Estimated by a model fitted to DFT

Calculations on a F interstitial neighboring a substitutional Be impurity at the Ga site in beta-Ga2O3 in C2/m with ML-HSE yield a binding energy (positive if they attract) (Be_Ga(0) + F_i(0) → Be_Ga–F_i(0)) of 0.99 eV. Calculations on an O-site vacancy neighboring a substitutional Si impurity at the O site in monoclinic ZrO2 with ML-predicted HSE yield a binding energy (positive if they attract) (Si_O(-2) + v_O(+1) → Si_O–v_O(-1)) of 1.37 eV. Calculations on a substitutional Na impurity at the Zr site neighboring a substitutional La impurity at the Zr site in ordered Hf0.5Zr0.5O2 in Pc (ordered alloy) with ML-estimated HSE yield a binding energy (positive if they attract) (La_Zr(-1) + Na_Zr(-1) → La_Zr–Na_Zr(-2)) of 0.26 eV. Calculations on a substitutional I impurity at the Se site neighboring a substitutional Ag impurity at the Zn site in ZnSe with estimated HSE yield a binding energy (positive if they attract) (Ag_Zn(-1) + I_Se(+1) → Ag_Zn–I_Se(0)) of 0.59 eV.